Machine-learning estimates, not calculations

compound; theory; remark; work of separation [J/m²]
orthorhombic La3TaO7(001)/cubic KHgF3(110) interface; surrogate r2SCAN+rVV10; -; 1.28
fcc Al(111)/rhombohedral KErTe2(11-20) interface; surrogate r2SCAN+rVV10; this method failed a lab check: work of separation; 0.64
monoclinic Nb2Se(001)/bcc Li(110) interface; surrogate r2SCAN+rVV10; -; 1.24
orthorhombic SrSi6N8(010)/rhombohedral CaCO3(10-14) interface; surrogate r2SCAN+rVV10; -; 1.59
cubic PtAl(110)/cubic Ag2O(110) interface; surrogate r2SCAN+rVV10; this method failed a lab check: work of separation; 3.36
hexagonal V2AlC(0001)/cubic FeCo(110) interface; surrogate r2SCAN+rVV10; -; 5.44
Pm-3m NdHg(111) on P6422 TaSi2(0001); surrogate r2SCAN+rVV10; -; 2.54
I41/amd Zr9S2(001) on Fm-3m KCl(100); surrogate r2SCAN+rVV10; this method failed a lab check: work of separation; 0.6